| Crystal | Space group | Functional | Optical dielectric constant |
|---|---|---|---|
| Fr2Tl2InBiS5O18 | P-1 | ML-HSE06 | 2.81 |